Surrogate-model predictions

wurtzite AlN, Hf on interstitial sites in the +2 charge state; estimated r2SCAN; long-range migration barrier 2.06 eV
Cu2O (space group Pn-3m), interstitial Al atom, q = +3, cuprite; ML-estimated r2SCAN; migration energy 0.77 eV
AlAs, diffusing Pd interstitials in the 0 charge state, zinc-blende; surrogate r2SCAN; energy barrier for diffusion (excluding formation) 0.5 eV
BN, Se_N bound to a nearest-neighbour N vacancy in charge state +2, hexagonal; ML-HSE06; energy barrier for diffusion (excluding formation) 5.5 eV
polar orthorhombic HfO2, interstitial Pd atoms carrying total charge 0; estimated r2SCAN; energy barrier for diffusion (excluding formation) 1.21 eV
SiC (space group P63mc), In atom at an interstitial site in charge state 0, 4H; estimated HSE06; migration barrier 1.92 eV
ZrO2 (space group P42/nmc), Ar in interstitial configuration in the 0 charge state, tetragonal; surrogate r2SCAN; kinetic barrier to long-range diffusion 1.2 eV
NiSi, F on the Si site paired with a Si vacancy, orthorhombic; estimated r2SCAN; energy barrier for diffusion (excluding formation) 1.31 eV
ZnO (space group P63mc), Zn-site In with an adjacent Zn vacancy [-1], wurtzite; ML-estimated r2SCAN; rate-limiting migration barrier 1.2 eV
ZnSe (space group F-43m), Fe migration by the interstitial mechanism, zinc-blende, charge 0; ML-predicted r2SCAN; migration barrier 0.53 eV
CaF2, Nb(i) with charge +1, fluorite-type; estimated HSE06; energy barrier for diffusion (excluding formation) 2 eV
β-Ga2O3, Mo_int carrying total charge +6; ML-r2SCAN; migration enthalpy 2.03 eV